CoAl(110) on LaAlO3(10−14) (rhombohedral perovskite structure) | ML-r2SCAN+rVV10 (remark: this method failed a lab check) | W_sep 1.39 J m⁻²
TiSi-terminated Mn5Si3-type Ti5Si3(0001) with an Os(0001) overlayer | ML-r2SCAN+rVV10 (remark: this method failed a lab check) | W_sep 4.66 J m⁻²
CoAl(110) on SrO(110) (rock salt structure) | ML-r2SCAN+rVV10 (remark: this method failed a lab check) | W_sep 1.49 J m⁻²
Ta-terminated TaN(0001) (ε-TaN type) with a CuAu(101) overlayer | ML-r2SCAN+rVV10 (remark: this method failed a lab check) | W_sep 4.48 J m⁻²
Nb-terminated aluminium diboride-type NbB2(0001) with a Sb(0001) overlayer | ML-r2SCAN+rVV10 (remark: this method failed a lab check) | W_sep 2.13 J m⁻²
Zr-terminated 211 MAX-type Zr2SnC(0001) with a Zn(0001) overlayer | ML-r2SCAN+rVV10 (remark: this method failed a lab check) | W_sep 3.29 J m⁻²
X2 oxyorthosilicate-type Y2SiO5(001) with a Pd(111) overlayer | ML-r2SCAN+rVV10 (remark: this method failed a lab check) | W_sep 1.12 J m⁻²
Al(111) on BaO(110) (rock salt structure) | ML-r2SCAN+rVV10 (remark: this method failed a lab check) | W_sep 1.38 J m⁻²
scheelite-type CaMoO4(112) with an Au(001) overlayer | ML-r2SCAN+rVV10 (remark: this method failed a lab check) | W_sep 0.53 J m⁻²
rock salt-type MgO(110) with a Ce(001) overlayer | ML-r2SCAN+rVV10 (remark: this method failed a lab check) | W_sep 2.14 J m⁻²
CuAl2-type Ni2B(112) with a Mo(110) overlayer | ML-r2SCAN+rVV10 (remark: this method failed a lab check) | W_sep 4.84 J m⁻²
Ti-terminated 211 MAX-type Ti2AlC(0001) with a Co(0001) overlayer | ML-r2SCAN+rVV10 (remark: this method failed a lab check) | W_sep 5.10 J m⁻²
Fe2P-type Pd2Si(10−11) with a Sr(001) overlayer | ML-r2SCAN+rVV10 (remark: this method failed a lab check) | W_sep 2.02 J m⁻²
Ti(0001) on Nb-ended Nb2AlC(0001) (211 MAX structure) | ML-r2SCAN+rVV10 (remark: this method failed a lab check) | W_sep 4.76 J m⁻²
rock salt-type SrO(001) with a Ca(001) overlayer | ML-r2SCAN+rVV10 (remark: this method failed a lab check) | W_sep 0.59 J m⁻²
rock salt-type ScN(001) with a Na(110) overlayer | ML-r2SCAN+rVV10 (remark: this method failed a lab check) | W_sep 0.55 J m⁻²
molybdenum disilicide-type WSi2(101) with an Ir(111) overlayer | ML-r2SCAN+rVV10 (remark: this method failed a lab check) | W_sep 4.60 J m⁻²
VSi-terminated A15-type V3Si(001) with an Ag(111) overlayer | ML-r2SCAN+rVV10 (remark: this method failed a lab check) | W_sep 2.59 J m⁻²
orthorhombic perovskite-type NaTaO3(001) with an Al(111) overlayer | ML-r2SCAN+rVV10 (remark: this method failed a lab check) | W_sep 1.08 J m⁻²
CuZn(110) on AlF3(10−10) (rhombohedral trifluoride structure) | ML-r2SCAN+rVV10 (remark: this method failed a lab check) | W_sep 0.21 J m⁻²
TaN(001) (rock salt type) with a Pt(001) overlayer | ML-r2SCAN+rVV10 (remark: this method failed a lab check) | W_sep 4.29 J m⁻²
B-terminated rhombohedral MoB2-type MoB2(0001) with a Tl(0001) overlayer | ML-r2SCAN+rVV10 (remark: this method failed a lab check) | W_sep 1.52 J m⁻²
lithium niobate-type LiNbO3(11−20) with an Au(111) overlayer | ML-r2SCAN+rVV10 (remark: this method failed a lab check) | W_sep 0.59 J m⁻²
TiO2-terminated cubic perovskite-type BaTiO3(001) with a Sn(100) overlayer | ML-r2SCAN+rVV10 (remark: this method failed a lab check) | W_sep 0.74 J m⁻²